Predictions of a model fitted to DFT for possibly hypothetical materials (not calculations):

When Bi3Al2N5 (C2) is calculated with ML-HSEsol (remark: without LO-TO splitting), the highest phonon wavenumber at q = 0 (without LO–TO splitting) is 850 cm-1. When Hf3Ge3Sb4As4O24 (No. 162) is calculated with ML-DFT (r2SCAN) (remark: without LO-TO splitting), the highest phonon wavenumber at q = 0 (without LO–TO splitting) is 909 cm-1. When YMgPSe (No. 160) is calculated with ML-r²SCAN+rVV10 (remark: without LO-TO splitting), the highest phonon wavenumber at q = 0 (without LO–TO splitting) is 324 cm-1. When Mo2C (No. 194) is calculated with ML-DFT (r2SCAN) (remark: without LO-TO splitting), the highest phonon wavenumber at q = 0 (without LO–TO splitting) is 626 cm-1. We ran ML-DFT (r2SCAN) on β-Al2SrO4 (No. 173) (remark: without LO-TO splitting) and found that its highest phonon wavenumber at q = 0 (without LO–TO splitting) is 936 cm-1. We ran ML-DFT (r2SCAN) on W8Ir3FeC2 (No. 227) (remark: without LO-TO splitting) and found that its highest phonon wavenumber at q = 0 (without LO–TO splitting) is 584 cm-1. When CaNdO4B (No. 62) is calculated with ML-DFT (r2SCAN) (remark: without LO-TO splitting), the highest phonon wavenumber at q = 0 (without LO–TO splitting) is 1339 cm-1. We ran ML-DFT (r2SCAN) on Ta8Zn3NiO24 (Pm) (remark: without LO-TO splitting) and found that its highest phonon wavenumber at q = 0 (without LO–TO splitting) is 927 cm-1. We ran ML-DFT (r2SCAN) on ZnCaO2 (Pmmn) (remark: without LO-TO splitting) and found that its highest phonon wavenumber at q = 0 (without LO–TO splitting) is 558 cm-1. When GaInSb2 (No. 33) is calculated with ML-r²SCAN+rVV10 (remark: without LO-TO splitting), the highest phonon wavenumber at q = 0 (without LO–TO splitting) is 214 cm-1. We ran ML-DFT (r2SCAN) on Pd2LaP2 (No. 139) (remark: without LO-TO splitting) and found that its highest phonon wavenumber at q = 0 (without LO–TO splitting) is 372 cm-1. When YGd2O3ClF2 (No. 129) is calculated with ML-DFT (r2SCAN) (remark: without LO-TO splitting), the highest phonon wavenumber at q = 0 (without LO–TO splitting) is 604 cm-1. We ran ML-DFT (r2SCAN) on NaLi3Er4O8 (I41/amd) (remark: without LO-TO splitting) and found that its highest phonon wavenumber at q = 0 (without LO–TO splitting) is 628 cm-1. When FrRb3Al4Cu6Ni2Te16 (P1) is calculated with ML-DFT (r2SCAN) (remark: without LO-TO splitting), the highest phonon wavenumber at q = 0 (without LO–TO splitting) is 330 cm-1. When Np3AsI4O4 (No. 6) is calculated with ML-r²SCAN+U+rVV10 (remark: without LO-TO splitting), the highest phonon wavenumber at q = 0 (without LO–TO splitting) is 618 cm-1. We ran ML-hybrid DFT (HSE06) on Gd2Zr2O7 (P21/c) (remark: without LO-TO splitting) and found that its highest phonon wavenumber at q = 0 (without LO–TO splitting) is 822 cm-1. When WCa3O5Cl2 (No. 62) is calculated with ML-HSE06+D3 (remark: without LO-TO splitting), the highest phonon wavenumber at q = 0 (without LO–TO splitting) is 947 cm-1. When Cu3Po (No. 82) is calculated with ML-DFT (r2SCAN) (remark: without LO-TO splitting), the highest phonon wavenumber at q = 0 (without LO–TO splitting) is 190 cm-1. When NpLa2Ba5O11 (No. 2) is calculated with ML-hybrid DFT (HSE06) (remark: without LO-TO splitting), the highest phonon wavenumber at q = 0 (without LO–TO splitting) is 659 cm-1. We ran ML-DFT (r2SCAN) on ScLiSe2 (No. 227) (remark: without LO-TO splitting) and found that its highest phonon wavenumber at q = 0 (without LO–TO splitting) is 307 cm-1. We ran ML-DFT (r2SCAN) on LuThO3F (R-3m) (remark: without LO-TO splitting) and found that its highest phonon wavenumber at q = 0 (without LO–TO splitting) is 586 cm-1. When CeI2O6F2 (No. 167) is calculated with ML-r²SCAN0 (remark: without LO-TO splitting), the highest phonon wavenumber at q = 0 (without LO–TO splitting) is 881 cm-1. We ran ML-DFT (r2SCAN) on HfBaGe3O9 (No. 188) (remark: without LO-TO splitting) and found that its highest phonon wavenumber at q = 0 (without LO–TO splitting) is 925 cm-1. When Sr2GeS4 (No. 1) is calculated with ML-r²SCAN+rVV10 (remark: without LO-TO splitting), the highest phonon wavenumber at q = 0 (without LO–TO splitting) is 417 cm-1. We ran ML-r²SCAN+rVV10 on BiSrNaSe3 (No. 12) (remark: without LO-TO splitting) and found that its highest phonon wavenumber at q = 0 (without LO–TO splitting) is 184 cm-1. When CsDySiSnSe3S2 (C2) is calculated with ML-r²SCAN+rVV10 (remark: without LO-TO splitting), the highest phonon wavenumber at q = 0 (without LO–TO splitting) is 516 cm-1. We ran ML-DFT (r2SCAN) on K2S2O8 (No. 14) (remark: without LO-TO splitting) and found that its highest phonon wavenumber at q = 0 (without LO–TO splitting) is 1296 cm-1. When LiBi2VO6 (P-1) is calculated with ML-DFT (r2SCAN) (remark: without LO-TO splitting), the highest phonon wavenumber at q = 0 (without LO–TO splitting) is 887 cm-1. When BaNiIrO6 (P312) is calculated with ML-r²SCAN+U (remark: without LO-TO splitting), the highest phonon wavenumber at q = 0 (without LO–TO splitting) is 703 cm-1. We ran ML-DFT (r2SCAN) on Fe15MnP64 (No. 5) (remark: without LO-TO splitting) and found that its highest phonon wavenumber at q = 0 (without LO–TO splitting) is 517 cm-1. We ran ML-r²SCAN+U on Ta3MnCr2BiO13 (P-1) (remark: without LO-TO splitting) and found that its highest phonon wavenumber at q = 0 (without LO–TO splitting) is 837 cm-1. We ran ML-PBEsol+U on Al5O8 (P63mc) (remark: without LO-TO splitting) and found that its highest phonon wavenumber at q = 0 (without LO–TO splitting) is 845 cm-1.